Surrogate-model predictions

Task: estimate the surrogate r2SCAN+rVV10 result for hexagonal Tc(10-10)/orthorhombic SrSi6N8(110) (remark: this method failed a lab check: work of separation).
Answer: W_sep 4 J m⁻²

Q: What does surrogate r2SCAN+rVV10 give for antiperovskite Ti3AlC(100)/trigonal SrMg2Sb2(0001) (remark: this method failed a lab check: work of separation)?
A: The W_sep is 1.6 J m⁻².

Task: estimate the surrogate r2SCAN+rVV10 result for orthorhombic PtSi(011)/orthorhombic BaPdS2(010) (remark: this method failed a lab check: work of separation).
Answer: W_sep 1.6 J m⁻²

Task: estimate the surrogate r2SCAN+rVV10 result for orthorhombic Bi2GeO5(110)/monoclinic Al2O3(100).
Answer: W_sep 1.1 J m⁻²

Task: estimate the surrogate r2SCAN+rVV10 result for orthorhombic Si2N2O(110)/orthorhombic SrCaGe(001).
Answer: W_sep 1.7 J m⁻²

Q: What does surrogate r2SCAN+rVV10 give for cubic Ca(100)/B1 KI(100) (remark: this method failed a lab check: work of separation)?
A: The W_sep is 0.2 J m⁻².

Task: estimate the surrogate r2SCAN+rVV10 result for cubic FeCo(110)/cation-ordered rock-salt Li3NbO4(110) (remark: this method failed a lab check: work of separation).
Answer: W_sep 1.1 J m⁻²

Q: What does surrogate r2SCAN+rVV10 give for Fm-3m Ir(100) on P4/mmm CoPt(101)?
A: The W_sep is 4.8 J m⁻².